Surrogate-model predictions

surrogate DFT-HSE06 gives an oxygen–chromium defect pair (O_C–Cr_i) in 4H-SiC a complex binding energy (> 0 is attractive) for (O_C-Cr_i) (q = 0) formed from O_C (q = 0) + Cr_i (q = 0) of 1.84 eV.